Surrogate-model predictions for possibly hypothetical materials (not first-principles results).

In0.375Ga0.625As0.5Sb0.5/In0.375Ga0.625Sb on In0.125Al0.875Sb(001) | ML-HSE06 + spin-orbit coupling (remark: this method failed a lab check) | electron barrier from the first layer into the second: 0.40 eV